Estimated by a model fitted to DFT

Q: What does ML-HSE06 give for Te on C's site next to a vacancy of C in 3C-SiC?
A: The energy released by the reaction Te_C(+2) + v_C(0) → Te_C–v_C(+2) is 1.7 eV.

Task: estimate the surrogate HSE06 result for a Se atom occupying an O site beside a Nb atom occupying a Zr site in zircon, ZrSiO4.
Answer: binding energy at E_F = mid-gap 0.3 eV

Task: estimate the ML-HSE06 result for Al on Hf's site next to a vacancy of Hf in monoclinic HfO2.
Answer: binding energy (positive if they attract) (Al_Hf(-1) + v_Hf(-4) → Al_Hf–v_Hf(-5)) -0.01 eV

Task: estimate the ML-HSE06 result for the Ge_In-P_i pair in ZB InP.
Answer: binding energy (positive if they attract) (Ge_In(+1) + P_i(-1) → Ge_In–P_i(0)) 1.03 eV